Crystal & Symmetry & Case & Method & Remark & Transition level above valence band (0/-1) [eV] \\
\hline
AgLaSe$_2$ & P$\bar{4}$2$_1$m & silver-on-selenium antisite defect & ML-HSE06 & further charges may be stable & 1.68 \\
BeKP$_3$O$_9$ & P2$_1$2$_1$2$_1$ & interstitial oxygen & ML-r²SCAN with HSE06 band edges & further charges may be stable & 3.14 \\
Sr2V2O7 & C2/m & Si on V's site & ML-r²SCAN with HSE06 band edges & further charges may be stable & 1.67 \\
BeGeN$_2$ & I$\bar{4}$2d & sulfur substituting for nitrogen & ML-HSE06 & further charges may be stable & 4.16 \\
GeS$_2$O$_6$ & P2$_1$/c & nitrogen substituting for oxygen & ML-DD-RSH-CAM & further charges may be stable & 4.22 \\
copper zinc germanium sulfide & I$\bar{4}$ & carbon substituting for sulfur & ML-DD-RSH-CAM & further charges may be stable & 1.49 \\
tellurium hexafluoride & C2/m & fluorine vacancy & ML-DD-RSH-CAM & further charges may be stable & 8.80 \\
TiSc$_2$CaO$_6$ & R3 & vanadium substituting for titanium & ML-r²SCAN with HSE06 band edges & further charges may be stable & 3.54 \\